Surrogate-model predictions

When an iron carbide (110) (Pnma)/niobium diboride (10-11) (P6/mmm) stack is calculated with ML-r²SCAN+rVV10, the work of separation is 3.5 J/m². We ran ML-r²SCAN+rVV10 on an erbium antimonide (100) (Fm-3m)/Hf5Te4 (110) (I4/m) stack and found that its work of separation is 0.9 J/m².